README: all listed values are machine-learned estimates of what the stated method would give and should not be cited as calculations or measurements. Some random noise has been added.

Density functional theory with ML-HSE06 puts the association energy (neutral pair from neutral constituents, isolated defects minus complex) for the Te-N pair (Te(N)–N(i)) in β-silicon nitride (P6_3/m) at about 3.3 eV.
For a complex of a Fe-on-Ga substitution and a Ta-on-Ga substitution in GaP (gallium phosphide), the binding energy (positive if they attract) (between neutral defects) expected from ML-HSE06 is 1.09 eV.
The E_bind for neutral defects (isolated defects minus complex) that ML-HSE06 assigns to Al incorporated on the Si sublattice adjacent to Sb incorporated on the N sublattice in β-silicon nitride is 1.4 eV.
Our ML-HSE06 estimate of the binding energy (positive if they attract) (between neutral defects) for interstitial Nb next to interstitial W in HfSiO4 (I41/amd) is about 1.63 eV.
Q: What is the ML-HSE06 pairing energy (neutral defects, positive if bound) for the (Sc_i–Pt_i) defect complex in rhombohedral LaAlO3 (R-3c)? A: about 1.17 eV.
What does ML-HSE06 give for the E_bind for neutral defects (> 0 is attractive) of the Mo_i–In_Ce pair in ceria (CeO2) (Fm-3m, No. 225)? about 1.5 eV.
Turning to a Ni interstitial next to a Co interstitial (Niᵢ–Coᵢ) in cubic diamond (carbon), the ML-HSE06 complex binding energy (energy released on pairing) for neutral pair from neutral constituents amounts to 4.22 eV.
Applied to a Si–Na defect pair (SiO–NaCu) in cuprite (Cu2O), ML-HSE06 gives the binding energy (positive if they attract) (between neutral defects) as -0.8 eV.
The pair binding energy for neutral defects (positive if bound) that ML-HSE06 assigns to a vanadium-on-zinc substitution neighboring a carbon-on-zinc substitution in wurtzite ZnO is about 0.3 eV.
For the binding energy for neutral defects (positive means attraction) for a Sr atom occupying a Hf lattice site next to a N atom occupying an O lattice site (Sr(Hf)–N(O)) in o-hafnium(IV) oxide (#29), the ML-HSE06 value is 1.1 eV.
ML-HSE06 | an added vanadium atom on top of the layer and the bromine-on-Se substitution on neighbouring sites in single-layer MoSe2 | neutral-pair binding energy (positive when the pair is more stable than its separate neutral parts) | about 2.4 eV
For the E_bind (positive means attraction) for neutral defects for interstitial Mn next to interstitial Zr in zinc-blende AlAs (F-43m), the ML-HSE06 value is about 0.99 eV.
If ML-HSE06 is used for a nearest-neighbor Si(N)–Bᵢ pair in 2H-AlN, the resulting complex binding energy (positive if bound) for neutral pair from neutral constituents is 5.3 eV.
With the ML-HSE06 functional, the E$_{bind}$ (isolated defects minus complex) for neutral pair from neutral constituents for substitutional Pd on the In site neighboring substitutional Ti on the In site in ZB indium phosphide works out to 0.8 eV.
In the ML-HSE06 description of the Mo interstitial complexed with the vanadium interstitial in 2H-aluminum nitride, the Eb for neutral pair from neutral constituents (energy released on pairing) is 2.7 eV.
Our ML-HSE06 estimate of the binding energy Eb (neutral defects, energy cost of separating the pair) for a molybdenum–phosphorus defect pair (Mo_i–P_Sn) in tetragonal SnO is about 0.6 eV.
The short answer is that the ML-HSE06 binding energy (positive if they attract) (between neutral defects) for Ru on Al's site next to interstitial Zn in rhombohedral LaAlO3 (R-3c) is about 1.3 eV.
With exchange and correlation described by ML-HSE06, the binding energy for neutral defects (positive if bound) for a vacancy of Si next to Zr on Si's site in Si2N2O (Cmc21) is about 3.6 eV.
